Surrogate-model predictions

compound	system	theory	remark	-2/-3 level below the conduction band minimum [eV]
monoclinic HfO2	Mn at an interstitial site as a nearest neighbour of one Sr atom in place of a host Hf atom	ML-estimated HSE06	shallow levels aren't counted	0.77